Crystal  Functional  Remark  Result
orthorhombic SrCO3(001) with a cubic MgF2(111) overlayer  ML-r2SCAN+rVV10 with HSE06 band edges  -  valence band offset of MgF2 with respect to SrCO3 -3.28 eV
cubic RbHgF3(110) with an orthorhombic CaSc2O4(100) overlayer  ML-r2SCAN+rVV10 with HSE06 band edges  -  valence band offset of CaSc2O4 with respect to RbHgF3 0.62 eV
cubic CaF2(111) with a cubic La2Hf2O7(110) overlayer  ML-r2SCAN+rVV10 with HSE06 band edges  -  valence band offset of La2Hf2O7 with respect to CaF2 2.84 eV
cubic GaP(110) with a zircon-type ZrSiO4(100) overlayer  ML-r2SCAN+rVV10 with HSE06 band edges  -  valence band offset of ZrSiO4 with respect to GaP -3.63 eV
TlAgS(100) [Pnma] with a cubic ZnS(110) overlayer  ML-r2SCAN+rVV10 with HSE06 band edges  -  valence band offset of ZnS with respect to TlAgS -1.65 eV
tetragonal XeF2(101) with a rhombohedral RbSmS2(0001) overlayer  ML-r2SCAN+rVV10 with HSE06 band edges  4f levels left out  valence band offset of RbSmS2 with respect to XeF2 2.92 eV
cubic Si(110) with a cubic PbSe(100) overlayer, coincidence cell 3  ML-r2SCAN+rVV10 with HSE06 band edges  -  valence band offset of PbSe with respect to Si 0.21 eV
P4/nmm AgLaOS(001) on I41/a SrMoO4(001), fit 2  ML-r2SCAN+rVV10 with HSE06 band edges  -  valence band offset of AgLaOS with respect to SrMoO4 3.69 eV